Estimates for ideal, clean interfaces

- body-centered tetragonal In(001) deposited on trigonal SiO2(01-11): estimated r²SCAN+rVV10 (remark: this method failed a lab check: work of separation) work of separation 0.96 J/m²
- Im-3m Nb(110) on P63/mmc NiAs(10-10): estimated r²SCAN+rVV10 work of separation 3.31 J/m²
- trigonal Ti6O(10-10) deposited on cubic Mo3Ge(100): estimated r²SCAN+rVV10 work of separation 4.86 J/m²
- tetragonal Mo2B(101) deposited on cubic Fe4N(111): estimated r²SCAN+rVV10 work of separation 5.14 J/m²
- monoclinic ZrTe3(10-1) deposited on orthorhombic CuSbS2(001): estimated r²SCAN+rVV10 (remark: this method failed a lab check: work of separation) work of separation 0.41 J/m²
- cubic LaSb(100) deposited on cubic MgPd(110): estimated r²SCAN+rVV10 work of separation 1.42 J/m²
- C2/m NbTe2(20-1) on F-43m GaN(111)A: estimated r²SCAN+rVV10 (remark: this method failed a lab check: work of separation) work of separation 1.06 J/m²
- rhombohedral Bi(0001) deposited on orthorhombic Sr2PdO3(001): estimated r²SCAN+rVV10 (remark: this method failed a lab check: work of separation) work of separation 0.39 J/m²
- hexagonal YB2(11-20) deposited on hexagonal ZnO(11-20): estimated r²SCAN+rVV10 (remark: this method failed a lab check: work of separation) work of separation 2.55 J/m²
- cubic ScPt3(111) deposited on hexagonal Pt2B(0001): estimated r²SCAN+rVV10 work of separation 4.09 J/m²
- rhombohedral PdCoO2(01-12) deposited on orthorhombic LaRh(010): estimated r²SCAN+rVV10 work of separation 2.33 J/m²
- cubic SrTiO3(100) deposited on orthorhombic Bi2SiO5(100): estimated r²SCAN+rVV10 work of separation 1.9 J/m²